Estimated by a model fitted to DFT

{"formula": "YInO3(10-10) on CsPbCl3(100)", "xc": "ML-estimated r2SCAN+rVV10", "work of separation [J/m^2]": 0.89}
{"formula": "CoGa(110) on LaScO3(001)", "xc": "ML-estimated r2SCAN+rVV10", "remark": "this method failed a lab check: work of separation", "work of separation [J/m^2]": 1.34}
{"formula": "I-42d CuBS2(110) on I-42d MgGeAs2(110)", "xc": "ML-estimated r2SCAN+rVV10", "work of separation [J/m^2]": 0.39}
{"formula": "AlInP2(100) [zincblende (110)] on ZnIn2Se4(100)", "xc": "ML-estimated r2SCAN+rVV10", "work of separation [J/m^2]": 0.65}
{"formula": "P63/mmc La(0001) on Cmcm La3TaO7(110)", "xc": "ML-estimated r2SCAN+rVV10", "remark": "this method failed a lab check: work of separation", "work of separation [J/m^2]": 1.38}
{"formula": "HfRu(110) on ScPt(110)", "xc": "ML-estimated r2SCAN+rVV10", "work of separation [J/m^2]": 4.19}
{"formula": "RuSb2(101) on RuSi(110)", "xc": "ML-estimated r2SCAN+rVV10", "work of separation [J/m^2]": 2.73}
{"formula": "Im-3m Ra(110) on Im-3 IrAs3(110)", "xc": "ML-estimated r2SCAN+rVV10", "remark": "this method failed a lab check: work of separation", "work of separation [J/m^2]": 2}
{"formula": "InGaP2(112) [zincblende (110)] on Na2PtO2(010)", "xc": "ML-estimated r2SCAN+rVV10", "work of separation [J/m^2]": 0.63}
{"formula": "Pm(0001) on NdCuS2(001)", "xc": "ML-estimated r2SCAN+rVV10", "remark": "this method failed a lab check: work of separation", "work of separation [J/m^2]": 2.16}
{"formula": "Sc2C(01-11) on PbSe(110)", "xc": "ML-estimated r2SCAN+rVV10", "remark": "this method failed a lab check: work of separation", "work of separation [J/m^2]": 1.8}
{"formula": "FeRh(110) on Cu2SiS3(010)", "xc": "ML-estimated r2SCAN+rVV10", "remark": "this method failed a lab check: work of separation", "work of separation [J/m^2]": 2.07}
{"formula": "InN(10-10) on CsPbCl3(100)", "xc": "ML-estimated r2SCAN+rVV10", "work of separation [J/m^2]": 1.12}
{"formula": "PdTe2(0001) on Nb2GaC(0001)", "xc": "ML-estimated r2SCAN+rVV10", "work of separation [J/m^2]": 2.88}
{"formula": "ScNbO4(110) on SiO2(100) [I-42d]", "xc": "ML-estimated r2SCAN+rVV10", "work of separation [J/m^2]": 2.64}
{"formula": "TiSi2(111) [Fddd] on SnO2(100)", "xc": "ML-estimated r2SCAN+rVV10", "remark": "this method failed a lab check: work of separation", "work of separation [J/m^2]": 1.96}
{"formula": "Ti5Se4(100) on Ca2Sn(100)", "xc": "ML-estimated r2SCAN+rVV10", "remark": "this method failed a lab check: work of separation", "work of separation [J/m^2]": 1.06}
{"formula": "ZrSi(001) on NbIr(100)", "xc": "ML-estimated r2SCAN+rVV10", "work of separation [J/m^2]": 4.15}
{"formula": "SrRuO3(010) on ErMg(110)", "xc": "ML-estimated r2SCAN+rVV10", "work of separation [J/m^2]": 4.82}
{"formula": "polar orthorhombic hafnia-structured ZrO2(210) covered by K(110)", "xc": "ML-estimated r2SCAN+rVV10", "remark": "this method failed a lab check: a work of adhesion's change between two substrates", "work of separation [J/m^2]": 0.77}
{"formula": "ScPt3(110) on Pt2Si(112)", "xc": "ML-estimated r2SCAN+rVV10", "work of separation [J/m^2]": 4.26}
{"formula": "BaPd(010) on V2GaC(0001)", "xc": "ML-estimated r2SCAN+rVV10", "work of separation [J/m^2]": 1.66}
{"formula": "Co2Al9(011) on AlN(10-10)", "xc": "ML-estimated r2SCAN+rVV10", "remark": "this method failed a lab check: work of separation", "work of separation [J/m^2]": 2.27}
{"formula": "I41md NbAs(101) on P6/mmm MgB2(10-11)", "xc": "ML-estimated r2SCAN+rVV10", "work of separation [J/m^2]": 2.06}